Crystal, Method, Remark, Interfacial work of separation [J/m2]
δ-NbN(100)/TiGe₂(001), ML-r2SCAN+rVV10, this method failed a lab check, 2.25
Pnma YScO3(001) on P-4m2 AlGaAs2(001) [zincblende (100)], ML-r2SCAN+rVV10, this method failed a lab check, 1.14